These calculated values have been blurred a little, so none is exact.

We consider Sb replacing Ge or Si at the interface between Ge and the Si(110) substrate (1.59×10¹⁴ per cm²), for which the approximate HSE energy change on moving the impurity from bulk silicon to the interface is 0.09 eV.
If approximate r2SCAN+rVV10 with HSE06 band edges is used for P4mm BaTiO3(210) on I-42d AgAlTe2(110), the resulting valence-band edge of the film above that of the substrate is about -2.95 eV.
Approximate r²SCAN puts the shift in the band lineup of Ge with respect to Si for Pb replacing Ge or Si at the interface between Ge and the Si(001) substrate (0.84×10¹⁴ per cm²) at 0.0 eV.
The table lists the approximate HSE E_c − ε(+/0) for a lattice vacancy adjacent to H at an interstitial site in carbon (Fd3̄m, No. 227) as 4.70 eV.
Approximate dielectric-dependent hybrid with spin–orbit coupling | the Y₀.₅Bi₀.₅Ga₀.₂₅Lu₀.₇₅O₃/AgTa₀.₂₅Nb₀.₇₅O₃ interface, (001) orientation, at the in-plane lattice constant of Y₀.₅Bi₀.₅Ga₀.₂₅Lu₀.₇₅O₃ (remark: this method failed a lab check: barrier for electrons) | conduction-band edge of the second layer above that of the first layer | -1.98 eV
The approximate dielectric-dependent hybrid with spin–orbit coupling number for the conduction-band edge of the second layer above that of the first layer of the PbSn₀.₇₅Ti₀.₂₅O₃/Sr₀.₅Pb₀.₅Hf₀.₂₅Ti₀.₇₅O₃ interface, (001) orientation, at the in-plane lattice constant of PbSn₀.₇₅Ti₀.₂₅O₃ (remark: this method failed a lab check: barrier for electrons) is about -0.45 eV.
For Si on Zr's site next to Si on Zr's site in monoclinic ZrO2 (P21/c) (remark: some electrons of Si_Zr–Si_Zr(-2) may be the host's own), we find the approximate HSE ε(0/2−) − E_v to be 5.1 eV.
